LaNi3Cu (space group P-6m2) was studied in ML-r²SCAN, where its rigidity modulus equals 48.1 GPa.

Within ML-r²SCAN+rVV10, BaMoO3(100) on a WSe2(0001) substrate (remark: this method failed a lab check) is found to have a work of separation of 0.70 J/m^2.

La-Si-O-N glass (cation ratio La:Si = 84:16, N/(N+O) = 0.34) was studied in ML-r²SCAN with HSE06's shift (remark: a learned potential made the glass; this method failed a lab check), where its predicted Eg (Tauc) equals 3.16 eV.

PuAg2IrO6 (space group C2) was studied in ML-r²SCAN, where its formation energy from the elements equals -1.32 eV/atom.

NiPt3Ag2 (space group P-3m1) was studied in ML-r²SCAN, where its predicted Eg equals 0.00 eV.

Within ML-r²SCAN, VW3 (space group Fm-3m) is found to have an electrical resistivity at 300 K of 4.7 μΩ-cm.

a film of ZrGe(110) on BAs(110) was studied in ML-r²SCAN+rVV10 with HSE06 band edges (remark: this method failed a lab check), where its n-type Schottky barrier equals 1.31 eV.

V_F in TbMoO4F (space group P21/c) was studied in ML-HSE06 (remark: further charges may be stable; 4f levels left out), where its (0/1−) thermodynamic transition level above the valence band edge equals 5.38 eV.

a stack with a mixed oxide of molybdenum (75%) and indium (25%) between amorphous SiO2 and amorphous HfO2 was studied in ML-r²SCAN (remark: a learned potential made the glass; this method failed a lab check; the HfO2 is largely crystalline), where its threshold-voltage change (ΔVTH) equals -0.233 V.

Within ML-vdW-DF3-opt2, CaMgS2 (space group R-3m) is found to have a formation energy from the elements of -1.93 eV/atom.

Within ML-r²SCAN+rVV10, PrH2(111) on a V3Si(111) substrate (remark: this method failed a lab check) is found to have a work of separation of 2.35 J/m^2.

Within ML-r²SCAN+rVV10 with HSE06 band edges, CuPd(110) on top of LiCl(001) is found to have an n-type Schottky barrier of 4.14 eV.